Surrogate-model predictions

Calculations on a Fe(110)/fluorite-type CoSi$_2$(111) stack with ML-estimated r2SCAN+rVV10 (remark: this method has passed no lab check, and failed one on pairs that react) yield an interfacial cleavage energy of 3.84 J/m².

Calculations on Fm-3m Ni(100) on Fm-3m LaN(100) with ML-estimated r2SCAN+rVV10 (remark: this method failed a lab check: work of separation) yield a work of separation (WoS) of 1.9 J/m².

With ML-estimated r2SCAN+rVV10, we obtain for P42/mnm SnO2(101) on I41/a BaMoO4(101) a work of separation (WoS) of 0.95 J/m².

With ML-estimated r2SCAN+rVV10, we obtain for the P6/mmm YB$_2$(11$\bar{2}$0)/P$\bar{6}$m2 ZrTe(10$\bar{1}$0) interface a work of separation (WoS) of 1.23 J/m².

Calculations on P-43m Cu3TaS4(110) on P-43m Cu3NbSe4(110) with ML-estimated r2SCAN+rVV10 yield a work of separation (WoS) of 1.38 J/m².

With ML-estimated r2SCAN+rVV10, we obtain for the P4/mmm TiAl(101)/C2/m CuAl(001) interface a work of separation (WoS) of 3.15 J/m².

With ML-estimated r2SCAN+rVV10, we obtain for R-3m KErTe2(0001) on F-43m AlP(111)B a work of separation (WoS) of 0.29 J/m².

With ML-estimated r2SCAN+rVV10, we obtain for the P$\bar{6}$m2 NbN(10$\bar{1}$2)/Fm$\bar{3}$m ScAs(100) interface a work of separation (WoS) of 2.44 J/m².